Surrogate-model predictions for possibly hypothetical materials

## orthorhombic SrIn$_{6}$Sn$_{2}$Te$_{8}$S$_{15}$ (Pccn, No. 56), (010) face, from the bulk band edges
ML-HSE06 results
ionization energy: 5.41 eV

## trigonal ScNbTeO$_{6}$ (P-31c, No. 163), (10-10) face, from the bulk band edges
ML-HSE06 results
ionization energy: 5.94 eV

## monoclinic KHgSnBr$_{5}$ (C2/c, No. 15), (001) face, from the bulk band edges
ML-HSE06 results
ionization energy: 6.27 eV

## triclinic NiSe$_{6}$I$_{2}$ (P-1, No. 2), (11-1) face, from the bulk band edges
ML-HSE06 results
ionization energy: 5.84 eV

## trigonal InAl$_{2}$BS$_{6}$ (P3$_{1}$, No. 144), (0001) face, from the bulk band edges
ML-HSE06 results
ionization energy: 7.17 eV

## Na3Au5S4 (R-3m), (10-14) surface, from the bulk band edges
ML-HSE06 results
ionization energy: 5.42 eV

## monoclinic vanadium pentoxide (C2, No. 5), (001) face, from the bulk band edges
ML-HSE06 results
ionization energy: 9.69 eV

## monoclinic RbB$_{5}$O$_{7}$(OH)$_{2}$·H$_{2}$O (P2$_{1}$/c, No. 14), (100) face, from the bulk band edges
ML-HSE06 results
ionization energy: 8.33 eV

## Sr3Cu2O5 (Immm), (001) surface, from the bulk band edges
ML-HSE06 results
ionization energy: 3.78 eV

## monoclinic Au$_{2}$ScCrS$_{4}$ (C2/c, No. 15), (110) face, from the bulk band edges
ML-r²SCAN+rVV10 results
ionization energy: 5.67 eV

## MgCdO2 (I-42d), (110) surface, from the bulk band edges
ML-HSE06 results
ionization energy: 6.62 eV

## tetragonal Cs$_{8}$Hf$_{5}$Tc$_{3}$H$_{2}$O$_{2}$F$_{48}$ (P-4, No. 81), (110) face, from the bulk band edges
ML-r2SCAN results
ionization energy: 7.21 eV

## orthorhombic K$_{2}$NaBSb$_{2}$ (Cmce, No. 64), (110) face, from the bulk band edges
ML-HSE06 results
ionization energy: 3.56 eV

## Sr2ErCu2GaO7(010) slab (Ima2, orthorhombic), from the bulk band edges
ML-r²SCAN+U results
remark: 4f levels left out
ionization energy: 5.42 eV

## Bi2OSe2 (Cmc21), (110) surface, from the bulk band edges
ML-HSE06 results
ionization energy: 5.35 eV

## rhombohedral SrSn(AsO$_{4}$)$_{2}$ (R3m, No. 160), (11-20) face, from the bulk band edges
ML-HSE06 results
ionization energy: 9.68 eV